hexagonal Cl9 Cs3 Os2 (#194) by ML-r2SCAN+rVV10 shifted to the HSE06 gap -> onset of direct absorption at 1 per μm 1.80 eV
rhombohedral Eu2 O7 W2 (#166) by ML-r2SCAN+U -> rms Fermi velocity 0.84 ×10⁵ m/s
amorphous Sn57Ge26Hf17 oxide by ML-r2SCAN+rVV10 (remark: a learned potential made the glass) -> mean coordination of the cations 5.63
fluorite-type holmium dihydride by ML-DFT (r2SCAN) -> Young's modulus 148 GPa